* CdB2O2(OH)4 [R-3]: ML-r2SCAN shifted to the HSE06 gap long-wavelength limit of the optical refractive index n_∞ 1.63
* Sr3AlGe2 [Pnma]: ML-DFT-r2SCAN net magnetization 0.006 μ_B/atom